Surrogate-model predictions

cubic V3Ge(100)/cubic NdCd(111) interface by estimated r²SCAN+rVV10 → work of interfacial separation 2.79 J/m²
monoclinic Ni3Sn4(001)/cubic Ar(111) interface by estimated r²SCAN+rVV10 (remark: this method failed a lab check: work of separation) → work of interfacial separation 0.16 J/m²